ML-r²SCAN predicts that amorphous SiO2/HfO2 with an oxide layer of 75% Tb and 25% C (remark: a learned potential made the glass; this method failed a lab check; the HfO2 is largely crystalline) has a threshold shift of -0.401 V.
ML-r²SCAN predicts that the a-SiO2/a-HfO2 heterostructure with a ternary oxide interlayer of 50 cation% Sm and 50 cation% V (remark: a learned potential made the glass; this method failed a lab check; the HfO2 is largely crystalline) has a threshold shift of -0.288 V.
ML-r²SCAN predicts that amorphous SiO2/HfO2 with an oxide layer of 50% In and 50% Mg (remark: a learned potential made the glass; this method failed a lab check; the HfO2 is largely crystalline) has a threshold shift of -0.270 V.
ML-r²SCAN gives amorphous SiO2/HfO2 with an oxide layer of Pa, at 3.6×10¹⁴ cations/cm² (remark: a learned potential made the glass; this method failed a lab check; the HfO2 is largely crystalline) a threshold shift of -0.213 V.